Estimates, from a fitted model

Columns: ML-estimated elastic stiffness constant C11 [GPa]; ML-estimated mean atomic volume [Å³]
Ru$_{0.9}$Au$_{0.1}$ | 493, 14.01
In$_2$WO$_6$ (space group #150) | 240, 12.04
Zr$_{0.65}$Cr$_{2.35}$ | 255, 14.24
Ta$_{0.99}$Re$_{0.01}$ | 269, 18.06
NdO$_3$ | 181, 13.18
Cs$_2$AgBi$_{0.99}$Eu$_{0.01}$Br$_6$ | 40.6, 36.3
Cd$_{1.421}$Cl$_{0.029}$In$_{1.1}$Sn$_{0.45}$O$_4$ | 230, 12.87
TbPt2Si2 | 230, 16.94